The numbers that follow are not calculations or measurements: all are machine-learned estimates of what the specified method would give. Some random noise has been added.

Our ML-predicted r2SCAN estimate of the segregation energy (best interface site versus semiconductor bulk, negative values favour pile-up) for the B interstitial where Mo2C meets SiGe(001) (remark: an idealized interface) is -3.4 eV.
Evaluating the trap binding energy (last interstitial only, all species neutral, positive if trapped) for Na at an interstitial site bound to a vacancy whose nearest neighbours include three S in Ge with ML-predicted HSE06 gives about 2.5 eV.
The ML-predicted r2SCAN result for the segregation energy (energy change on moving the dopant from inside the semiconductor to its most stable interface site) of Zn at an interstitial site in the interfacial region of Mo3Ga/Si(110) (remark: an idealized interface) is -1.75 eV.
For monoclinic ZrO2 containing a vacancy on the Zr sublattice and a single Fe atom replacing Zr as nearest neighbours, we find the ML-predicted HSE06 neutral complex binding energy to be 1.05 eV.
Q: What is the ML-predicted HSE06 neutral complex binding energy for Ru on the B sublattice with the Na_i defect as its nearest neighbour in BAs (F-43m)? A: 0.4 eV.
For the neutral binding energy (referenced to the two isolated neutral defects, positive if pairing is favoured) for one Al atom in place of a host Si atom and interstitial Fe side by side in SiGe (F-43m), the ML-predicted HSE06 value is 0.9 eV.
Result for Sr(001) deposited over 5.6e14 H atoms per square centimetre on Ti-ended Ti5Si3(0001) (Mn5Si3 structure) (remark: not checked against measurements), ML-predicted r2SCAN level, relaxed work of separation (impurity left on the energetically preferred surface): 1.23 J/m2.
Going by ML-predicted HSE06, the pair stabilization energy (energy saved by combining two neutral defects into a neutral complex) for the 1NN complex of the Cl_O substitutional defect with a single Fe interstitial in litharge-type SnO should be 0.5 eV.
We consider Ni at a site normally held by Ge immediately neighbouring an interstitial O atom in SiGe, ordered as zinc blende (the real alloy is random), for which the ML-predicted HSE06 neutral-pair binding energy (positive when the pair is more stable than its separate neutral parts) is 0.3 eV.
ML-predicted HSE06 puts the neutral binding energy (referenced to the two isolated neutral defects, positive if pairing is favoured) for the nearest-neighbour configuration of a single Zr atom replacing In and interstitial Al in In2O3 (Ia-3) at -1.0 eV.
Note that the ML-predicted HSE06 defect-defect binding energy for an extra Au atom between lattice sites in the first coordination shell of Cr occupying one Ge site in Ge (Fd-3m) (remark: all defects neutral) is 1.55 eV.
For substitutional In on the Si site at an interface site in the Hf (hcp)/Si(001) stack (remark: an idealized interface), the ML-predicted r2SCAN segregation energy (best interface site versus semiconductor bulk, negative values favour pile-up) is about -1.5 eV.
